Estimates from a network trained on simulations for possibly hypothetical materials (not calculations)

| Crystal | Symmetry | Functional | V/N [Å3/atom] |
|---|---|---|---|
| BaAl2Te4 | Cccm | ML-r²SCAN+rVV10 | 35.7 |
| Pt$_3$Zr$_2$Hf$_3$ | #193 | ML-r²SCAN | 19.8 |